# ML estimates for real and hypothetical materials (not first-principles results)

Compound, Functional, Remark, Conduction band lineup (Sr0.5Pb0.5Hf0.5Ge0.5O3 measured from CaHfO3) [eV]
"calcium hafnate/Sr0.5Pb0.5Hf0.5Ge0.5O3, coherently strained to (001)-oriented NdGaO3", an ML model of a dielectric-dependent hybrid with spin–orbit coupling, this method failed a lab check, -1.45